Learned estimates of DFT results (not first-principles results):

With ML-r2SCAN, we obtain for tetragonal zinc carbodiimide (#122) a m_e* of 0.72 m0.

With ML-r2SCAN+rVV10, we obtain for C6H12Cl6N8O2P6 (P-1) a m_e* of 4.8 m0.

Calculations on Ca(H2PO4)2 (I-43m) with ML-r2SCAN+rVV10 yield a m_e* of 0.53 m0.

With ML-r2SCAN+U, we obtain for rhombohedral Co₂FePaO₆ (#146) a m_e* of 12.9 m0.

Calculations on monoclinic CaWF₅ (#15) with ML-r2SCAN+U yield a m_e* of 0.70 m0.

With ML-HSE06 with spin-orbit coupling where it matters, over all directions, we obtain for GaHfBO5 (P21/c) a m_e* of 0.71 m0.

Calculations on trigonal KCdScCl₆ (#163) with ML-r2SCAN+rVV10 yield a m_e* of 10.3 m0.

Calculations on orthorhombic ordered AgSn₀.₅Ge₀.₅O₂ (#31) with ML-r2SCAN+rVV10 yield a m_e* of 0.74 m0.

With ML-r2SCAN+rVV10, we obtain for monoclinic C₆H₁₁SO₃ (#4) a m_e* of 6.6 m0.

With ML-r2SCAN, we obtain for tetragonal Cs₄CuV₅S₁₅Cl (#75) a m_e* of 11.9 m0.

Calculations on trigonal NaTl(SeO₄)₂ (#149) with ML-r2SCAN yield a m_e* of 0.53 m0.

Calculations on Ca5(PO4)3Cl (P63/m) with ML-r2SCAN yield a m_e* of 0.54 m0.

Calculations on famatinite-type In₀.₂₅Ga₀.₇₅N with ML-r2SCAN+rVV10 yield a m_e* of 0.140 m0.

Calculations on orthorhombic GdLiSeO₄ (#29) with ML-r2SCAN yield a m_e* of 4.3 m0.

With ML-r2SCAN+rVV10, we obtain for Ta2SbO7 (C2/c) a m_e* of 1.62 m0.

With ML-r2SCAN, we obtain for KSrPtRuO6 (P21/m) a m_e* of 7.0 m0.

With ML-r2SCAN+U, we obtain for rhombohedral NaLa₂FeO₆ (#148) a m_e* of 2.75 m0.

With ML-r2SCAN, we obtain for CaScSi3O8(OH) (P-1) a m_e* of 11.2 m0.

With ML-r2SCAN+U, we obtain for monoclinic ZnMo₈O₁₀ (#9) a m_e* of 7.7 m0.

Calculations on trigonal HgTeF₆ (#163) with ML-r2SCAN yield a m_e* of 0.76 m0.

Calculations on orthorhombic SrAuLaS₃ (#62) with ML-r2SCAN yield a m_e* of 0.79 m0.

Calculations on Pd2SeS3 (P21/c) with ML-r2SCAN yield a m_e* of 0.64 m0.

With ML-r2SCAN, without spin-orbit coupling, over all directions, we obtain for rhombohedral aluminium trifluoride (#167) a m_e* of 0.58 m0.

Calculations on triclinic Sc₂W₃Se₄S₅ (#1) with ML-r2SCAN+rVV10 yield a m_e* of 0.87 m0.

With ML-HSE06 with spin-orbit coupling where it matters, over all directions, we obtain for triclinic NbSb₆AsO₁₄ (#2) a m_e* of 1.72 m0.

Calculations on orthorhombic TlScCl₄ (#38) with ML-r2SCAN+rVV10 yield a m_e* of 2.27 m0.

Calculations on RbCdScCl6 (P-31c) with ML-r2SCAN+rVV10 yield a m_e* of 10.9 m0.

With ML-r2SCAN+U+rVV10, we obtain for trigonal CsLaMnCl₆ (#149) a m_e* of 22.2 m0.

Calculations on monoclinic Na₂(SH)I (#11) with ML-r2SCAN yield a m_e* of 0.34 m0.

With ML-r2SCAN, we obtain for triclinic AuInGa₁₄O₂₄ (#2) a m_e* of 4.0 m0.

Calculations on monoclinic sodium biselenate (#14) with ML-r2SCAN yield a m_e* of 0.63 m0.

Calculations on tetragonal GeRuSiO₆ (#102) with ML-r2SCAN yield a m_e* of 5.6 m0.